Machine-learning estimates, not calculations

surrogate HSE06 run on 4H-SiC, Ti atom occupying a C site beside a Ge atom occupying a Si site finished: charge-conserving binding energy for Ge_Si(0) + Ti_C(0) → Ge_Si–Ti_C(0) = 0.09 eV
ML-predicted HSE06 run on monoclinic HfO2, extra, interstitial H atom paired with a Li interstitial finished: complex binding energy for total charge +2 = -0.09 eV
ML-estimated HSE06 run on α-Al2O3, nearest-neighbour pair of substitutional Mo on the Al site and the Re-on-Al substitution finished: binding energy (Fermi level at mid-gap) = 0.34 eV
estimated HSE06 run on diamond cubic Si (Fd-3m), complex of an As_Si substitution and a Na atom at an interstitial site finished: binding energy evaluated at the valence band's top = -0.46 eV